ML-r²SCAN+rVV10 with HSE06 band edges gives a KTaO₃(110) [Pm-3m]/Li₂Se(110) [Fm-3m] heterostructure a valence band offset Ev(film) − Ev(substrate) of -2.4 eV. ML-r²SCAN predicts that Cs₃Rb₃Al₂Ge₈ [Cc] (T/K = 300) has a lattice thermal conductivity κl in the absence of isotopic disorder of 0.31 W/(m K). ML-r²SCAN+rVV10 predicts that the (01-12) surface of ZnGeP2 [P3121] has a surface energy of 1.0 J/m². an ML model of a dielectric-dependent hybrid + spin-orbit coupling predicts that KTa0.75Nb0.25O3/KNbO3 on KTa0.75Nb0.25O3(001) (remark: this method failed a lab check) has a conduction band offset Ec(second layer) − Ec(first layer) of -0.4 eV. ML-r²SCAN gives the (113) CoGa₄ surface [P4/mmm] an electron work function of 4.3 eV. ML-r²SCAN predicts that the (110) FeIrAl₂ surface [I4/mmm] has an electron work function of 4.7 eV. ML-r²SCAN predicts that Zr₃CBi [Cmmm] has a shear modulus μ of 57 GPa. ML-r²SCAN gives the (150) La₃AlN surface [Cmcm] a surface energy of 0.8 J/m². ML-r²SCAN+rVV10 with HSE06 band edges predicts that TiN(100) [Fm-3m] deposited on GeS(001) [Pnma] (remark: this method failed a lab check) has an Ec − EF at the interface of 0.5 eV. ML-r²SCAN gives Ga in the Pt matrix (T = 450 K) a Gibbs free energy of grain boundary segregation of -0.1 eV. ML-r²SCAN predicts that YLu2Ge3 [P-3m1] has a K0 of 78 GPa. ML-r²SCAN predicts that the interface between Bi₃Sr and a-Al₂O₃ (remark: a learned potential made the glass) has an unrelaxed work of separation of 1.1 J/m². ML-r²SCAN+rVV10 predicts that K₆InHg₁₅Br₃₉ [C2/m] has a mh of 5 m_0. ML-r²SCAN+rVV10 predicts that Cs5UGeS7 [Pna21] has a me* of 14 m_0. ML-r²SCAN+rVV10 gives P-6m2 WC(10-10) on I4/mmm BaO2(001) (remark: this method failed a lab check) a work of interfacial separation of 0.7 J/m². ML-r²SCAN predicts that double perovskite LiLa₂OsO₆ has a me* of 3 m_0. ML-r²SCAN gives the (331) CaGeF₆ surface [F-43m] a surface energy of 0.4 J/m². ML-r²SCAN gives the interface between La₃Ca and a-SiO₂ (remark: a learned potential made the glass; this method failed a lab check) a gate electrode EWF of 3.1 eV. ML-r²SCAN gives a RuAl contact on AlAs(001) an interface energy per unit area of 1.2 J/m². ML-r²SCAN+rVV10 predicts that amorphous Ge30Se37Te33 (remark: a learned potential made the glass) has a modulus of elasticity in tension of 18 GPa. ML-r²SCAN+rVV10 gives C₁₆H₁₄F₆N₄O₆S₂Se₂ [P-1] a mh of 8 m_0. ML-r²SCAN predicts that a dilute Ru solute in Pd [Fm-3m] has an enthalpy of solution from the pure element of 0.5 eV. ML-r²SCAN+rVV10 gives the (102) RbTl₂F₃ surface [Pmc2₁] a surface energy of 0.3 J/m². ML-r²SCAN with HSE06 band edges gives O-site N in TlSbO₄ [I4₁/a] (remark: further charges may be stable) a (0/−) charge transition level above the VBM of 1.7 eV. ML-r²SCAN gives a-SiO₂/(Ba,Rb)Ox/a-HfO₂ (Ba:Rb = 75:25 in the interlayer) (remark: a learned potential made the glass; this method failed a lab check; the HfO2 is largely crystalline) a ΔVt of -1.56 V. ML-r²SCAN gives O in the Ti matrix (T = 650 K) a Gibbs free energy of grain boundary segregation of -0.1 eV. ML-r²SCAN and r²SCAN+rVV10 gives AgAlSiSe₄ [I-4] a static k value of 8. ML-r²SCAN+D3 predicts that amorphous Ge24Si7Se69 (remark: a learned potential made the glass) has a predicted electronic gap not counting tail states of 1.8 eV. ML-r²SCAN predicts that a Pt₃Sn contact on AlGaSb₂(001) has an interface energy per unit area of -0.6 J/m². ML-r²SCAN predicts that DyNi₆In₄ [P6₃/mmc] has a bulk resistivity at room temperature of 24 μΩ·cm. ML-r²SCAN+rVV10 gives the (001) LaDy₃SbSe₃ surface [P4/nmm] an electron work function of 2.7 eV. an ML model of the study of adsorption in HSE06 (starting from r²SCAN's structures) gives the (10-10) Nb₄SiC₂ surface [P6₃/mmc] a HSE06 adsorption energy of OH of -1.6 eV.